ML-r²SCAN+rVV10 predicts that ordered Mg0.5Hg0.25Cd0.25Se (#115) (temperature: 300) has an average lattice thermal conductivity κ_L at 300 K without isotope scattering (Boltzmann transport equation, r2SCAN) of 2.0 W/m·K.